Surrogate-model predictions

Formula  Theory  Remark  Work of separation [J/m²]
P2/c ScNbO4(110) grown on Fm-3m Na2Te(110)  ML-estimated r2SCAN+rVV10  -  0.7
P-3m1 ZrTe2(0001) on P2/c ZnWO4(010)  ML-estimated r2SCAN+rVV10  this method failed a lab check: work of separation  0.3
Fm-3m Ca(111) on P63/mmc ZrNi3(0001)  ML-estimated r2SCAN+rVV10  -  2.4
Pm-3m NiAl(110) grown on Ibam SiSe2(010)  ML-estimated r2SCAN+rVV10  this method failed a lab check: work of separation  0.3
F-43m AlSb(110) grown on Pnma GeSe(100)  ML-estimated r2SCAN+rVV10  -  0.4
I4/mmm Y2BiO2(103) grown on P2_12_12_1 BaSiO3(001)  ML-estimated r2SCAN+rVV10  this method failed a lab check: work of separation  1.1
Fm-3m ScS(100) grown on Pm-3n Nb3Sn(100)  ML-estimated r2SCAN+rVV10  -  2
Fm-3m LaBi(100) grown on I-42m Ag2BaGeS4(001)  ML-estimated r2SCAN+rVV10  this method failed a lab check: work of separation  1
Pm-3m TiRu(110) grown on F-43m YPtSb(100)  ML-estimated r2SCAN+rVV10  this method failed a lab check: work of separation  2.4
R-3m KNdTe2(10-11) grown on I4/mmm Th2N2Te(103)  ML-estimated r2SCAN+rVV10  -  0.7
Fm-3m TiN(100) grown on I-4 Cu2ZnGeTe4(100)  ML-estimated r2SCAN+rVV10  this method failed a lab check: work of separation  0.6
Im-3m K(100) on P213 PdGa(100)  ML-estimated r2SCAN+rVV10  -  1.1
Fm-3m LiI(110) on Fm-3m GeTe(110)  ML-estimated r2SCAN+rVV10  -  0.5
Fd-3m SrPd2(111) grown on Fd-3m Ge(110)  ML-estimated r2SCAN+rVV10  this method failed a lab check: work of separation  2
P4/mcc NbTe4(110) on Pm-3m Ca3SnO(110)  ML-estimated r2SCAN+rVV10  this method failed a lab check: work of separation  1.2
Pm-3m BaMoO3(100) grown on P4/mmm CuAu(101)  ML-estimated r2SCAN+rVV10  -  1.6
I4/mmm Ba2PbO4(112) grown on P6_3/mmc LaSeF(0001)  ML-estimated r2SCAN+rVV10  -  1.7
P2_13 CoSi(110) grown on Pnma SrTa2O6(001)  ML-estimated r2SCAN+rVV10  this method failed a lab check: work of separation  1.1
P4/mmm FePt(100) on Fm-3m NaCl(100)  ML-estimated r2SCAN+rVV10  this method failed a lab check: work of separation  0.6
Fm-3m Pd(111) grown on P-3m1 BaMg2Bi2(0001)  ML-estimated r2SCAN+rVV10  this method failed a lab check: work of separation  2.3
Pm-3m NiAl(110) grown on Fm-3m Na2S(110)  ML-estimated r2SCAN+rVV10  this method failed a lab check: work of separation  0.7
P-6m2 WN(10-12) grown on I4/mmm Ca2ZnN2(001)  ML-estimated r2SCAN+rVV10  this method failed a lab check: work of separation  2.8
Cmcm CaPtO3(010) grown on Cmc2_1 Ag5SbS4(010)  ML-estimated r2SCAN+rVV10  -  1
P6/mmm MgB2(10-11) on Cmmm Ta5B6(010)  ML-estimated r2SCAN+rVV10  -  4.2